| compound | symmetry | case | functional | remark | result |
|---|---|---|---|---|---|
| rhombohedral Na₃PtSc₃O₈ | R-3m, no. 166 | - | ML-r²SCAN | - | bulk elastic modulus 104 GPa |
| rhombohedral Al₃SbSe₃ | R3m, no. 160 | - | ML-r2SCAN+rVV10 | - | enthalpy of formation -0.69 eV atom⁻¹ |
| IrTe2 on InGaAs2(110) | - | - | ML-r²SCAN | - | specific interface energy γi 0.53 J/m² |
| Sr3MnV3B2O15 | P-421m | - | ML-HSE06 | - | estimated band gap Eg 3.08 eV |
| triclinic RbBa₃SiO₅F₂ | P-1, no. 2 | - | ML-r²SCAN | - | hole mass 7.4 m₀ |
| CaHg3Ti4O12 | Im-3 | - | ML-r²SCAN | - | estimated band gap Eg 2.02 eV |
| tetragonal TaP (001)/cubic Si (111), lattice match 2 | - | - | ML-r2SCAN+rVV10 | this method failed a lab check | interface separation energy 3.92 J/m² |
| InAs/MgS interface on InP(110) | - | - | ML-HSE06 + spin-orbit coupling | this method failed a lab check | Ec(MgS) - Ec(InAs) 1.14 eV |
| trigonal Y₅SiP₂SeS | P-3m1, no. 164 | - | ML-r²SCAN | - | bulk elastic modulus 86 GPa |
| cubic RbI (100) deposited on cubic GaAs (100) | - | - | ML-r2SCAN+rVV10 with HSE06 band edges | - | Ev(RbI) - Ev(GaAs) -2.00 eV |
| amorphous La52Ga48 oxide | - | - | ML-r2SCAN+rVV10 | a learned potential made the glass | gravimetric density 5.77 g/cm^3 |
| In0.4375Ga0.5625P/GaP0.6875Sb0.3125 on GaAs(001) | - | - | ML-HSE06 + spin-orbit coupling | this method failed a lab check | Ec(GaP₀.₆₈₇₅Sb₀.₃₁₂₅) - Ec(In₀.₄₃₇₅Ga₀.₅₆₂₅P) 0.13 eV |
| orthorhombic SrCrCoPdP₃ | Pbcm, no. 57 | - | ML-r²SCAN | - | bulk elastic modulus 89 GPa |
| orthorhombic CsLa₂CuTeSe₃ | Cmcm, no. 63 | - | ML-HSE06 | - | estimated band gap Eg 1.87 eV |
| cubic ordered Mg₀.₂₅Zn₀.₇₅S | P-43m, no. 215 | europium replacing zinc, Δμ at the growth limit of lowest defect ΔHf | ML-r2SCAN with HSE06 band edges | further charges may be stable | defect formation energy at mid-gap 1.61 eV |
| orthorhombic Na₂Ca₄SiTe₃ | Pmmn, no. 59 | (112) slab | ML-r²SCAN | - | VBM depth below vacuum 3.15 eV |